Ho₃Ge₂Se in #71 was studied in ML-r2SCAN, quasi-harmonic to first order, where its mean linear thermal expansion at 300 K by r2SCAN equals 10.7 10⁻⁶/K.
Within ML-r2SCAN, quasi-harmonic to first order, Ni₂V₃Ta₂Zr₃ in #229 is found to have a mean linear thermal expansion at 300 K by r2SCAN of 7.7 10⁻⁶/K.
Co₄Fe₈Mn₉Ge₃ in #156 was studied in ML-r²SCAN, where its mean linear thermal expansion at 300 K equals 13.6 ppm/K.
Within ML-r²SCAN, Ga₂Cr₆GeTeS₉ in #20 is found to have a mean linear thermal expansion at 300 K of 10.8 ppm/K.
NiPtS2 in Pmmm was studied in ML-r2SCAN, quasi-harmonic to first order, where its mean linear thermal expansion at 300 K by r2SCAN equals 5.0 10⁻⁶/K.
Rh₇Pt₈BiNiY₈Ca₇ in #99 was studied in ML-r2SCAN, quasi-harmonic to first order, where its mean linear thermal expansion at 300 K by r2SCAN equals 11.8 10⁻⁶/K.
Within ML-r2SCAN, quasi-harmonic to first order, Al₃V₁₂Sb in #2 is found to have a mean linear thermal expansion at 300 K by r2SCAN of 8.8 10⁻⁶/K.
Co₃TiSc₂ in #65 was studied in ML-r2SCAN, quasi-harmonic to first order, where its mean linear thermal expansion at 300 K by r2SCAN equals 9.6 10⁻⁶/K.
Within ML-r2SCAN, quasi-harmonic to first order, ZnCr₂Ge in #12 is found to have a mean linear thermal expansion at 300 K by r2SCAN of 18.5 10⁻⁶/K.
Within ML-r2SCAN+rVV10, quasi-harmonic to first order, Sc₄Y₂SiS₅ in #99 is found to have a mean linear thermal expansion at 300 K by r2SCAN of 10.6 10⁻⁶/K.
Within ML-r2SCAN, quasi-harmonic to first order, Hf7TiNb4Ge4 in Cmcm is found to have a mean linear thermal expansion at 300 K by r2SCAN of 7.7 10⁻⁶/K.
Ga₁₆Sb₁₅Te in #217 was studied in ML-r2SCAN, quasi-harmonic to first order, where its mean linear thermal expansion at 300 K by r2SCAN equals 7.3 10⁻⁶/K.